Estimates for ideal, clean interfaces

tetragonal CdSiAs₂ (101) on cubic SrS (100) by estimated r2SCAN+rVV10 => separation work 0.36 J/m²
P21/m Ta2Se3(10-1) on P4/nmm BaHBr(001) by estimated r2SCAN+rVV10 (remark: this method failed a lab check: work of separation) => separation work 0.3 J/m²
hexagonal YCo₅ (10-10) on rhombohedral Y₂C (10-14) by estimated r2SCAN+rVV10 => separation work 3.36 J/m²
R-3m RbHoS2(0001) on R-3m RbSmO2(10-14) by estimated r2SCAN+rVV10 => separation work 0.4 J/m²
hexagonal ZrTe (10-10) on tetragonal MgGeAs₂ (100) by estimated r2SCAN+rVV10 (remark: this method failed a lab check: work of separation) => separation work 0.39 J/m²
rhombohedral PtTe (0001) on orthorhombic Cu₃Sn (001) by estimated r2SCAN+rVV10 => separation work 0.77 J/m²
tetragonal Ga₂AsP (001) [zincblende (100)] on trigonal CaZn₂P₂ (10-11) by estimated r2SCAN+rVV10 => separation work 0.92 J/m²
cubic ScRh₃ (100) on hexagonal TaB₂ (10-12) by estimated r2SCAN+rVV10 => separation work 5.22 J/m²